Rough figures, taken from calculations and perturbed at random.

The pair binding energy for P_Si⁺¹ + V_Zr⁰ ⇌ (P_Si–V_Zr)⁺¹ (> 0 is attractive) obtained with approximate r²SCAN for silicon-site phosphorus next to a zirconium monovacancy in zirconium orthosilicate (ZrSiO4) (No. 141) (remark: the host may rearrange around P_Si–v_Zr(+1); P_Si–v_Zr can rearrange into a lower defect; the host may rearrange around v_Zr(0)) is 0.29 eV.
For Si on Al's site next to interstitial H in alpha-Al2O3 (R-3c), we find the approximate HSE metastable (+2/+1) defect level below the bottom of the conduction band to be about 2.8 eV.
The predicted VBM of SrZrO3 relative to LaLuO3 for the junction between SrZrO3 and LaLuO3 on a (001) LaLuO3 substrate, using approximate dielectric-dependent hybrid + SOC, is -0.7 eV.
The short answer is that the approximate r²SCAN impurity energy at the interface relative to the Si interior for H as an interstitial at the interface of Ge on Si(110) (1.59×10¹⁴ per cm²) is 0.0 eV.
Approximate LDA (VASP, on a learned potential's structure) segregation energy normalized by the number of defects for a Σ7(123) W GB whose interstitial site 1 is occupied by F: -2.8 eV.
For the change in the band discontinuities ΔEv and ΔEc (In0.25Ga0.75N minus GaN) of B_Ga or B_In at the In0.25Ga0.75N/GaN(0001) interface (2.85×10¹⁴ per cm²), approximate r²SCAN yields -0.15 eV.
For the activation energy for diffusion for vacancy-assisted diffusion of substitutional copper on ruthenium sites in ruthenium metal (Ru), the approximate r²SCAN value is 4.64 eV.
For the most negative segregation energy of Al in Ta at 800 K, approximate r²SCAN yields -1.20 eV.
Density functional theory with approximate HSE puts the (+1/0) defect level below the bottom of the conduction band for F on O's site next to a vacancy of O in rutile GeO2 (P42/mnm) at 0.10 eV.
With exchange and correlation described by approximate r2SCAN+rVV10, the work of separation for the orthorhombic Cu3Sn(001)/TiSi2(001) (Cmcm) interface is about 1.80 J/m².
The approximate r2SCAN+rVV10 with HSE06 band edges prediction for the VBM of HfS2 relative to Mo0.5W0.5Te2 of the 2D heterostructure Mo0.5W0.5Te2/HfS2 (remark: unreliable, as it has next to no gap; this method failed a lab check: barrier for holes) is about -1.85 eV.
Modelling hafnium-site magnesium next to hafnium-site titanium in baddeleyite-type hafnium dioxide with approximate PBE0, one finds that the (0/−2) defect level above the top of the valence band is about 1.67 eV.
This section concerns Te_Si at the GaP/Si(001) heterointerface (1.69×10¹⁴ per cm²), whose energy on the substitutional site in the first atomic layer of Si relative to the main interface site in approximate HSE is 0.1 eV.
Checked the approximate r2SCAN+rVV10 with HSE06 band edges VBM of HfNI relative to PbI2 for the 2D heterostructure PbI2/HfNI (remark: this method failed a lab check: barrier for holes) and got 1.80 eV.
With the approximate HSE functional, the segregation energy from bulk GaAs for Ge in place of Ga or In at the interface of In0.25Ga0.75As on GaAs(001) (1.56×10¹⁴ per cm²) works out to about -0.05 eV.
This section concerns Sr on La's site next to interstitial H in rhombohedral LaAlO3 (R-3c), whose pair binding energy for Sr_La⁻¹ + H_i⁻¹ ⇌ (Sr_La–H_i)⁻² (> 0 is attractive) in approximate PBE0 is -0.03 eV.
